crystal; symmetry; theory; vacuum work function [eV]
tetragonal As1 La4 Sn2 (110); I4̄2d, no. 122; ML-DFT (r2SCAN); 3.09
tetragonal Na1 P3 Rh5 (001); P4/nmm, no. 129; ML-DFT (r2SCAN); 2.73
hexagonal As1 P1 Zr2 (112̄0); P6₃/mmc, no. 194; ML-DFT (r2SCAN); 3.49
orthorhombic Al4 Ba1 Cu9 (110); Pmn2₁, no. 31; ML-DFT (r2SCAN); 3.05
tetragonal Ba1 Cr1 S2 (111); P4/nmm, no. 129; ML-DFT (r2SCAN); 3.09
tetragonal N2 Sc1 Ti1 (105); I4₁/amd, no. 141; ML-DFT (r2SCAN); 2.39
orthorhombic Cd2 Ga1 La1 (111); Cmcm, no. 63; ML-DFT (r2SCAN); 3.57
hexagonal Ag4 Ge2 Sc3 (202̄1); P6̄2m, no. 189; ML-DFT (r2SCAN); 3.99